However they are worded, all statements below give machine-learned estimates of the named method's results, not calculations or measurements. Some random noise has been added.

Note that the ML-r2SCAN dopant segregation energy (best interface site relative to the semiconductor interior, negative if the interface is preferred) for Mo3Ge on Si(111) with the Se-on-Si substitution at the interface (remark: an idealized interface) is -2.0 eV.
The short answer is that the ML-r2SCAN best-site segregation energy for an interface between amorphous Al2Ti2O7 and Si(001) containing an extra S atom between lattice sites (remark: an idealized interface; a learned potential made the glass) is -3.4 eV.
For the dopant segregation energy (best interface site relative to the semiconductor interior, negative if the interface is preferred) for Sn on the Ge sublattice at the junction of TiSi2 and Ge(001) (remark: an idealized interface), the ML-r2SCAN value is -0.6 eV.
Our ML-r2SCAN estimate of the segregation energy (best interface site versus semiconductor bulk, negative values favour pile-up) for the Ga_Ge substitutional defect at the interface of Ge(001) with an overlayer of TiIr (relaxed from COD 1523519) (remark: an idealized interface) is about -0.67 eV.
For V3Sn on Si(111) with the Au_i defect at the interface (remark: an idealized interface), we find the ML-r2SCAN best-site segregation energy to be about -2.2 eV.
Density functional theory with ML-r2SCAN puts the segregation energy (dopant energy at the best interface site minus that inside the semiconductor) for Mg on the Si sublattice at the Si(001) face beneath a layer of amorphous Al2Mg2O5 (remark: an idealized interface; a learned potential made the glass) at -1.1 eV.
